Estimates for ideal, clean interfaces

| Compound | Theory | Remark | Work of separation [J/m²] |
|---|---|---|---|
| V3Sb (111) on top of Ni2B (110) | ML-predicted r²SCAN+rVV10 | - | 5.23 |
| CuInS2 (103) on top of SiS2 (100) | ML-predicted r²SCAN+rVV10 | - | 0.28 |
| Pd4Se (110) on top of LaRu2 (110) | ML-predicted r²SCAN+rVV10 | - | 4.03 |
| CrO2 (110) on top of YF3 (010) | ML-predicted r²SCAN+rVV10 | this method failed a lab check: work of separation | 0.47 |
| Gd3GaO6 (110) on top of ScAlO3 (001) | ML-predicted r²SCAN+rVV10 | - | 2.27 |
| YCo5 (0001) on top of YSe (100) | ML-predicted r²SCAN+rVV10 | - | 2.46 |
| Zr3Te (110) on top of BaNb7O9 (001) | ML-predicted r²SCAN+rVV10 | - | 2.54 |
| trigonal La2O3 (01-11) on top of Nd2O3 (01-11) | ML-predicted r²SCAN+rVV10 | - | 2 |
| P-3m1 CaZn2As2(10-11) on Pna21 MgSiN2(100) | ML-predicted r²SCAN+rVV10 | - | 1.08 |
| Dy (10-10) on top of FePt (101) | ML-predicted r²SCAN+rVV10 | - | 3.34 |
| LiZn (100) on top of GaS (0001) | ML-predicted r²SCAN+rVV10 | this method failed a lab check: work of separation | 0.53 |
| RhSi (001) covered by Ti (0001) | ML-predicted r²SCAN+rVV10 | this method has passed no lab check, and failed one on pairs that react | 4.33 |
| Fm-3m Co2MnSi(211) on P-3m1 Ta2C(10-10) | ML-predicted r²SCAN+rVV10 | - | 4.66 |
| ZrIr3 (111) on top of MgV2O6 (001) | ML-predicted r²SCAN+rVV10 | this method failed a lab check: work of separation | 1.65 |
| Ta5N6 (0001) on top of Ge (111) | ML-predicted r²SCAN+rVV10 | this method failed a lab check: work of separation | 2.44 |
| CuSe2 (101) on top of ScN (100) | ML-predicted r²SCAN+rVV10 | this method failed a lab check: work of separation | 0.81 |
| Pm-3m ScAl3(110) on P-4m2 Ga2AsP(100) [zincblende (110)] | ML-predicted r²SCAN+rVV10 | this method failed a lab check: work of separation | 2.01 |
| P63/mmc Tc(10-10) on P-31m Ta2N(10-10) | ML-predicted r²SCAN+rVV10 | - | 4.53 |
| Gd2BiO2 (001) on top of Al5C3N (0001) | ML-predicted r²SCAN+rVV10 | this method failed a lab check: work of separation | 1.49 |
| CaTi2O4 (001) on top of TiH2 (101) | ML-predicted r²SCAN+rVV10 | - | 1.6 |
| TiO2-ended SrTiO3 (001) covered by Re (0001) | ML-predicted r²SCAN+rVV10 | this method failed a lab check: a work of adhesion's change between two substrates | 1.74 |
| Pb-ended PbTiO3 (100) covered by Ca (111) | ML-predicted r²SCAN+rVV10 | this method failed a lab check: a work of adhesion's change between two substrates | 0.97 |
| ZnGa2Se4 (001) on top of BaMoO4 (001) | ML-predicted r²SCAN+rVV10 | - | 0.78 |
| CuMnAs (100) on top of LaRh2 (100) | ML-predicted r²SCAN+rVV10 | - | 2.93 |